# Predictions of a model fitted to DFT for known or invented materials (not simulated directly)

Calculations on amorphous GaGeSb (atomic ratio Ga:Ge:Sb = 37:15:48) with ML-r²SCAN+rVV10 (remark: a learned potential made the glass) yield a density of 5.74 g/cm³.